Crystal & Space group & Theory & Shear modulus [GPa] \\
\hline
hexagonal HgBa$_2$P$_2$ & P6$_3$/mmc & ML-r2SCAN & 20.5 \\
BeGa2GeAs4 & I-4 & ML-r2SCAN & 52 \\
cubic KBaNiTaO$_6$ & F$\bar{4}$3m & ML-r2SCAN & 107 \\
Y2CrO5 & R3 & ML-r2SCAN+U & 53 \\
orthorhombic Sc$_2$TiCo$_2$ & Immm & ML-r2SCAN & 35.3 \\
orthorhombic ErHfO$_3$ & Pnma & ML-r2SCAN+U+rVV10 & 80 \\
CuN4H12I4 & C2/m & ML-r2SCAN+U & 5.8 \\
tetragonal V$_7$Au$_5$ & P4/mmm & ML-r2SCAN & 48.3 \\
orthorhombic MgCo$_2$B$_2$ & Fddd & ML-r2SCAN & 83 \\
tetragonal Sn$_2$Al$_3$ & P4/m & ML-r2SCAN & 15.6 \\
cubic RhCo$_2$Ge & Fm$\bar{3}$m & ML-r2SCAN & 65 \\
orthorhombic Sc$_2$NiAs & Cmcm & ML-r2SCAN & 53 \\